Machine-learning estimates, not calculations

the Zn(0001)/SrMoO₄(112) (scheelite structure) interface was studied in estimated r2SCAN+rVV10 (remark: this method failed a lab check: a work of adhesion's change between two substrates), where its W_sep equals 0.43 J/m².
a film of Os(0001) on TbHg(111) was studied in estimated r2SCAN+rVV10, where its W_sep equals 3.37 J/m².